Calculated results with some random noise added

| compound | symmetry | system | theory | result |
|---|---|---|---|---|
| monoclinic HfO2 | - | Ca on Hf's site next to S on O's site | approximate HSE06 | ε(+2/0) above the valence band maximum 1.81 eV |
| diamond (C) | - | beryllium at a carbon site | approximate HSE06 | transition level for -1/-2 relative to the VBM 2.16 eV |
| hexagonal GaN | - | P occupying one N site and one Fe atom in place of a host Ga atom on neighbouring sites | approximate HSE06 | energy of the +1/0 transition above the valence band top 0.92 eV |
| h-BN | P63/mmc | N at a site normally held by B directly beside a single C atom replacing B | approximate HSE06 | transition level above valence band (0/-1) 4.21 eV |